# Properties predicted by machine learning for known or invented materials

When In0.625Ga0.375As/Ga0.25Al0.75P on InP(001) is calculated with ML-HSE06 + spin-orbit coupling (remark: this method failed a lab check), the Ec(Ga0.25Al0.75P) - Ec(In0.625Ga0.375As) is 0.4 eV.

We ran ML-HSE06 + spin-orbit coupling on AlAs/InxAl1−xP (x = 0.6875), (001) orientation, at the in-plane lattice constant of InP (remark: this method failed a lab check) and found that its Ec(In0.6875Al0.3125P) - Ec(AlAs) is 0.1 eV.

We ran ML-HSE06 + spin-orbit coupling on Ge1−xSnx (x = 0.125)/InxAl1−xP (x = 0.3125), (001) orientation, at the in-plane lattice constant of Si (remark: this method failed a lab check) and found that its Ec(In0.3125Al0.6875P) - Ec(Ge0.875Sn0.125) is -0.1 eV.

We ran ML-HSE06 + spin-orbit coupling on In0.5625Al0.4375P/In0.0625Al0.875Ga0.0625P on Ge(110) (remark: this method failed a lab check) and found that its Ec(In0.0625Al0.875Ga0.0625P) - Ec(In0.5625Al0.4375P) is -0.2 eV.

When InP/In0.125Al0.125Ga0.75As0.8125Sb0.1875 on Zn0.125Cd0.875Se(001) is calculated with ML-HSE06 + spin-orbit coupling (remark: this method failed a lab check), the Ec(In0.125Al0.125Ga0.75As0.8125Sb0.1875) - Ec(InP) is -0.1 eV.

We ran ML-HSE06 + spin-orbit coupling on AlxGa1−xAs (x = 0.25)/Al0.25Ga0.75As0.6875Sb0.3125, (110) orientation, at the in-plane lattice constant of GaAs (remark: this method failed a lab check) and found that its Ec(Al0.25Ga0.75As0.6875Sb0.3125) - Ec(Al0.25Ga0.75As) is 0.0 eV.

We ran ML-HSE06 + spin-orbit coupling on GaAs1−xSbx (x = 0.4375)/GaAs, (001) orientation, at the in-plane lattice constant of In0.3125Al0.6875P (remark: this method failed a lab check) and found that its Ec(GaAs) - Ec(GaAs0.5625Sb0.4375) is -0.1 eV.

We ran ML-HSE06 + spin-orbit coupling on GaAs/Al0.1875Ga0.8125As0.5P0.375Sb0.125, (001) orientation, at the in-plane lattice constant of In0.5Al0.5As0.375P0.625 (remark: this method failed a lab check) and found that its Ec(Al0.1875Ga0.8125As0.5P0.375Sb0.125) - Ec(GaAs) is 0.3 eV.